Approximate values: calculated results with some random noise added.

For the dopant segregation energy referenced to the bulk of substitutional P on Si site 1 (2 Ge and 2 Si neighbors) in layer 2 of the a-Ti0.50(Si,Ge)0.50/Si0.5Ge0.5 interface (sample 15), approximate HSE06 with spin–orbit coupling yields -1.2 eV.
Modelling substitutional As on Si site 1 (2 Ge and 2 Si neighbors) in layer 1 of the a-Ti0.33(Si,Ge)0.67/Si0.5Ge0.5 interface (sample 2) with approximate r²SCAN (VASP, unrelaxed, k points: 4), one finds that the dopant segregation energy referenced to the bulk is about -0.8 eV.
Approximate r²SCAN (VASP, unrelaxed, k points: 4) predicts the dopant segregation energy referenced to the bulk for Ga for Si in plane 2 (site 3, with 2 Ti and 4 Si as neighbours) at a contact of amorphous Ti0.50Si0.50 on Si, sample 14 to be -1.06 eV.
Turning to Sb for Si in the film (site 1, with 4 Ti and 3 Ge as neighbours) at a contact of amorphous Ti0.62(Si,Ge)0.38 on Si0.5Ge0.5, sample 3, the approximate r²SCAN (VASP, unrelaxed) dopant segregation energy referenced to the bulk amounts to about -0.8 eV.
Applied to B for Si in plane 4 (site 1, with 4 Si as neighbours) at a contact of amorphous Co0.50Si0.50 on Si, sample 3, approximate r²SCAN (Ansatz, on VASP's structure, k points: 6) gives the dopant segregation energy referenced to the bulk as -0.32 eV.
Turning to sample 2 of the contact of amorphous Ti0.50Si0.50 on silicon with Si replaced by In at plane 4, site 4 (4 Si neighbours), the approximate HSE06 with spin–orbit coupling dopant segregation energy referenced to the bulk amounts to -0.90 eV.
For Se in a void of the film (site 3, with 1 Ti and 6 Si as neighbours) at a contact of amorphous Ti0.50Si0.50 on Si, sample 22, we find the approximate r²SCAN (VASP, relaxed) dopant segregation energy referenced to the bulk to be -1.32 eV.
The approximate r²SCAN (Ansatz, on VASP's structure, smearing ev: 0.3) functional places the dopant segregation energy referenced to the bulk for C_Si in the film at the a-Ti0.50Si0.50/Si interface (sample 18, site 12, neighbors: 8 Ti, 1 Si) at about 0.14 eV.
Here the dopant segregation energy referenced to the bulk for the Se-doped a-Ti0.50Si0.50/Si contact (wide sample 6, dopant on Si site 14 in the film, next to 5 Ti + 2 Si) is given by approximate r²SCAN (VASP, relaxed) as -1.62 eV.
